ML-DFT-r2SCAN predicts that KBiBeF6 (space group P21/m) has a m<sub>e</sub>* of 1.99 m_0.

ML-r2SCAN+rVV10 with HSE06 band edges predicts that trigonal Si<sub>3</sub>N<sub>4</sub>(10-10) contacted by cubic TiN(100) (remark: this method failed a lab check) has a Schottky barrier to the conduction band of 3.71 eV.